Machine-learning estimates, not calculations

| compound | system | functional | binding energy for all-neutral constituents [eV] |
|---|---|---|---|
| 4H-SiC | Be on Si's site next to In on C's site | ML-estimated HSE06 | 3.75 |